These calculated values have been blurred a little, so none is exact

{"compound": "SiGe, ordered as zinc blende (the real alloy is random)", "system": "first-neighbour pair formed by the V_Si defect and the P-on-Ge substitution", "method": "approximate HSE06", "binding energy (positive if they attract) (P_Ge(+1) + v_Si(-2) → P_Ge–v_Si(-1)) [eV]": 1.41}
{"compound": "Hf0.5Zr0.5O2 in hafnia's polar orthorhombic form, with Hf and Zr in alternate (001) planes", "system": "substitutional Al on the Hf sublattice next to a Ta atom occupying a Hf site", "method": "approximate HSE06", "binding energy (positive if they attract) (between neutral defects) [eV]": 4.08}
{"compound": "cubic diamond (C)", "system": "complex of P substituting for C and a H_i interstitial", "method": "approximate HSE06", "charge-conserving binding energy for P_C(+1) + H_i(0) → P_C–H_i(+1) [eV]": -0.33}
{"compound": "alpha-Al2O3", "system": "Mg_Al-V_Al complex", "method": "approximate HSE06", "remark": "Mg_Al–v_Al(+1) can rearrange into a lower defect; the host may rearrange around Mg_Al–v_Al(+1); Mg_Al–v_Al can rearrange into a lower defect; v_Al(+2) can rearrange into a lower defect; the host may rearrange around v_Al(+2); v_Al can rearrange into a lower defect", "binding energy (positive if they attract) (Mg_Al(-1) + v_Al(+2) → Mg_Al–v_Al(+1)) [eV]": 1.11}
{"compound": "diamond-cubic Ge", "system": "1NN complex of interstitial H with a single O interstitial", "method": "approximate HSE06", "binding energy of the complex formed via H_i(+1) + O_i(0) → H_i–O_i(+1) [eV]": 1.12}
{"compound": "wurtzite AlN", "system": "nearest-neighbor pair of Ge on the Al site and a B atom occupying an Al site", "method": "approximate HSE06", "defect-pair binding energy for B_Al(0) + Ge_Al(-1) → B_Al–Ge_Al(-1) [eV]": 0.73}
{"compound": "wurtzite ZnO", "system": "vacancy left by a missing O atom next to Mg on the Zn sublattice", "method": "approximate HSE06", "complex binding energy with E_F at mid-gap [eV]": 0.07}
{"compound": "polar orthorhombic HfO2", "system": "single Mg atom replacing Hf next to Ti substituting for Hf", "method": "approximate HSE06", "remark": "the host may rearrange around Mg_Hf–Ti_Hf(0); the host may rearrange around Mg_Hf(0)", "neutral-state association energy [eV]": 1.04}
{"compound": "InGaZnO4", "space_group": "P2/m", "system": "Ga at a Zn site paired with an O interstitial, an ordered alloy", "method": "approximate HSE06", "binding energy evaluated at mid-gap [eV]": -0.08}
{"compound": "cuprite Cu2O", "system": "hydrogen atom at an interstitial site beside magnesium replacing a copper atom", "method": "approximate HSE06", "remark": "the host may rearrange around Mg_Cu–H_i(+1)", "binding energy for Mg_Cu(+1) + H_i(0) → Mg_Cu–H_i(+1) [eV]": 0.23}
{"compound": "silicon", "system": "vacancy on the Si sublattice paired with a single S atom replacing Si at nearest-neighbour distance", "method": "approximate HSE06", "fixed-charge binding energy for S_Si(+1) + v_Si(0) → S_Si–v_Si(+1) [eV]": 2.93}
{"compound": "β-Si3N4", "system": "C on N's site next to Ti on Si's site", "method": "approximate HSE06", "binding energy of the pair in charge state -2 [eV]": -0.86}
{"compound": "baddeleyite (ZrO2)", "system": "F on O's site next to a vacancy of Zr", "method": "approximate HSE06", "remark": "the host may rearrange around F_O–v_Zr(+1); F_O–v_Zr can rearrange into a lower defect; the host may rearrange around v_Zr(0); v_Zr can rearrange into a lower defect", "reaction energy gain for F_O(+1) + v_Zr(0) → F_O–v_Zr(+1) [eV]": 0.03}
{"compound": "α-GaN", "system": "complex of one Mg atom in place of a host Ga atom and C at a site normally held by Ga at nearest-neighbour separation", "method": "approximate HSE06", "binding energy (attraction positive) for C_Ga(+1) + Mg_Ga(-1) → C_Ga–Mg_Ga(0) [eV]": 0.47}
{"compound": "zinc-blende AlAs", "system": "V_As defect and the C-on-As substitution side by side", "method": "approximate HSE06", "energy gain upon C_As(-1) + v_As(+3) → C_As–v_As(+2) [eV]": 1.32}
{"compound": "α-BeO", "system": "B on Be's site next to Li on Be's site", "method": "approximate HSE06", "remark": "B_Be–Li_Be(-6) can rearrange into a lower defect; some electrons of B_Be–Li_Be(-6) may be the host's own; B_Be–Li_Be(-6) may not be converged; B_Be(-4) can rearrange into a lower defect; B_Be(-4) may not be converged", "binding energy (positive if they attract) (B_Be(-4) + Li_Be(-1) + e⁻ → B_Be–Li_Be(-6)) [eV]": -2.02}